Estimates for ideal, clean interfaces

| Crystal | Method | Remark | Work of separation [J/m²] |
|---|---|---|---|
| Imm2 Cu2SnTe3(010)/P6/mmm YSi2(10-10) junction | surrogate r2SCAN+rVV10 | - | 0.8 |
| P4/mmm CoPt(001)/Fm-3m MgS(100) junction | surrogate r2SCAN+rVV10 | this method failed a lab check: work of separation | 1.74 |
| La(001) on TiO2(101) (rutile structure) | surrogate r2SCAN+rVV10 | this method failed a lab check: a work of adhesion's change between two substrates | 2.2 |
| I4/mmm Y2BiO2(001)/Fm-3m Ir(110) junction | surrogate r2SCAN+rVV10 | - | 3.92 |
| P6/mmm LaZn5(0001)/R-3m GeSb2Te4(0001) junction | surrogate r2SCAN+rVV10 | this method failed a lab check: work of separation | 1.19 |
| Pm-3m ThTe(111) on P213 PtAl(110) | surrogate r2SCAN+rVV10 | - | 3.34 |
| Pm-3m ThRh3(110)/Pm-3m MgAu(110) junction | surrogate r2SCAN+rVV10 | - | 3.17 |
| P6_3/mmc NiAs(10-10)/R-3m BaGeF6(11-20) junction | surrogate r2SCAN+rVV10 | this method failed a lab check: work of separation | 0.2 |
| ZrSi(111) covered by Li(110) | surrogate r2SCAN+rVV10 | this method has passed no lab check, and failed one on pairs that react | 1.89 |
| P2_1/m Pt6Si5(001)/R-3m MoB2(01-12) junction | surrogate r2SCAN+rVV10 | - | 3.41 |
| Fm-3m YSb(100)/Fm-3m Ac(110) junction | surrogate r2SCAN+rVV10 | - | 1.07 |
| P-3m1 Ta2C(0001)/Fd-3m ZrW2(111) junction | surrogate r2SCAN+rVV10 | - | 6.67 |
| P2_13 PtAl(100)/I4/mmm TiH2(101) junction | surrogate r2SCAN+rVV10 | - | 2.02 |
| P-3m1 MgAl2C2(10-11)/P6_3mc ZnO(10-10) junction | surrogate r2SCAN+rVV10 | - | 1.84 |
| P6_3/mmc MoTe2(0001)/I4_1/a NbO2(100) junction | surrogate r2SCAN+rVV10 | - | 0.26 |
| P6_3/mmc PtSb(10-11)/Pm-3m ThTe(110) junction | surrogate r2SCAN+rVV10 | - | 2.43 |